# Values estimated by a neural network for known or invented materials (not simulated directly)

Calculations on GdCo$_2$Ge$_2$ (space group I4/mmm) with ML-DFT-PBEsol yield a resistivity ρ at 300 K of 20.4 μΩ cm.
Calculations on MgAl2SnO6 (space group C2) with ML-DFT-r2SCAN yield a m$_h$ of 3.7 m_0.
Calculations on a (0001)-oriented surface of TiCo$_6$Ge$_6$ (space group P6/mmm) with ML-RPBE yield a DFT-RPBE adsorption energy E$_{ads}$ of O of 0.37 eV.
With ML-HSE06 with spin–orbit coupling, we obtain for the indium antimonide/In$_{0.8125}$Ga$_{0.1875}$As interface on In$_{0.3125}$Ga$_{0.6875}$As$_{0.625}$Sb$_{0.375}$(001) (remark: this method failed a lab check) a valence band offset (InSb relative to In$_{0.8125}$Ga$_{0.1875}$As) of 1.06 eV.
Calculations on the Al$_{0.5}$Ga$_{0.5}$Sb/In$_{0.9375}$Al$_{0.0625}$As interface on AlAs$_{0.66}$Sb$_{0.34}$(110) with ML-HSE06 with spin–orbit coupling (remark: this method failed a lab check) yield a conduction band offset (In$_{0.9375}$Al$_{0.0625}$As relative to Al$_{0.5}$Ga$_{0.5}$Sb) of -0.64 eV.
Calculations on Lu$_2$CoGe$_2$ (space group C2/m) with ML-DFT-PBEsol yield a resistivity ρ at 300 K of 69 μΩ cm.
Calculations on a germanium dopant on a tin site in ZnSnSbAs (space group Cc) with ML-DFT-HSE06 (remark: further charges may be stable) yield a transition level ε(-1/0) measured from the VBM of 0.79 eV.
With ML-r2SCAN+rVV10, we obtain for Cmcm BaPdS2(010) on Fm-3m Au(111), fit 2 (remark: this method failed a lab check) an interface separation energy of 0.91 J/m^2.